Rough figures, taken from calculations and perturbed at random.

The approximate r²SCAN+rVV10 functional places the work of separation W_sep for cubic MgPd(110)/orthorhombic scandium monogermanide (111) at about 2.29 J m⁻².
Going by approximate hybrid DFT (HSE06), the impurity segregation energy (interface minus bulk Si0.75Ge0.25) for a substitutional Be impurity (Ge or Si site) at the Si0.75Ge0.25-on-Si(110) interface (1.19×10¹⁴/cm²) (remark: the alloy is an ordered stand-in) should be about 0.0 eV.
We report the approximate hybrid DFT (HSE06) Eb for p-type limit, EF = Ev (positive if bound) for the gallium-sodium pair (Ga_Si–Na_i) in α-quartz SiO2 (P3221, No. 154) as 0.26 eV.
Applied to perovskite Ti3AlN(100)/hexagonal dysprosium(10-10), approximate r²SCAN+rVV10 gives the work of separation W_sep as 2.24 J m⁻².
System: the aluminum-vacancy pair (Al_Si–V_O) in zircon (ZrSiO4); functional: approximate hybrid DFT (HSE06); acceptor level (0/1-) above Ev: about 3.92 eV.
For the fluorine-sulfur pair (F_O–S_O) in alpha-quartz SiO2 (remark: the host may rearrange around F_O(0)), approximate hybrid DFT (HSE06) gives the Eb for neutral pair from neutral constituents (positive if bound) as about 0.19 eV.
Property: Eb for EF = Ev + Eg/2 (positive if bound); system: the lanthanum-fluorine pair (La_Zr–F_i) in monoclinic ZrO2 (P21/c, No. 14) (remark: F_i can rearrange into a lower defect); approximate hybrid DFT (HSE06) value: about 0.45 eV.
For Cd0.4375Mg0.5625Se/CdS0.9375Te0.0625 on InP(001), approximate HSE06 + SOC gives the conduction band offset Ec(CdS0.9375Te0.0625) − Ec(Cd0.4375Mg0.5625Se) as -0.2 eV.
System: the vacancy-hydrogen pair (V_O–H_i) in rutile SnO2 (remark: the atom fills the vacancy); functional: approximate DFT (r2SCAN); Eb for V_O⁰ + H_i¹⁺ → (V_O–H_i)¹⁺ (positive if bound): 0.50 eV.
The value we adopt for the approximate hybrid DFT (HSE06) impurity segregation energy (interface minus bulk Si0.25Ge0.75) of Ge on (001)-oriented Si0.25Ge0.75 with In occupying Ge or Si lattice sites at the interface (1.59×10¹⁴/cm²) (remark: the alloy is an ordered stand-in) is -0.09 eV.
If approximate DFT (r2SCAN) is used for Sn_Al or Sn_Ga at the Al0.25Ga0.75N/GaN(0001) interface (0.95×10¹⁴/cm²), the resulting impurity segregation energy (interface minus bulk Al0.25Ga0.75N) is -0.09 eV.
For RhGa on AlP(001) (remark: this method failed its lab check), the EF − Ev at the interface at the approximate r²SCAN with HSE06 band edges level of theory is 1.5 eV.
Turning to the Na interstitial at the interface between Ge and the Si(001) substrate (0.84×10¹⁴/cm²), the approximate DFT (r2SCAN) segregation energy from bulk Ge amounts to 0.0 eV.
Approximate r²SCAN+rVV10 with HSE06 band edges | Pm-3m RbAu(110) on R-3m KSmS2(10-14) (remark: 4f levels left out) | conduction band offset Ec(RbAu) − Ec(KSmS2) | -1.5 eV
